Machine-learning estimates, not calculations

Cu(100) on a Ru(10-10) substrate by estimated r2SCAN+rVV10 → work of interfacial separation 3.98 J/m2